ML estimates for possibly hypothetical materials (not calculations).

[ML-r2SCAN+U] Li4MnGeO6 in C2: hole mass = 3.4 m₀
[ML-r²SCAN] Li₂CeBr₆ in P3̄1m: hole mass = 2.38 m₀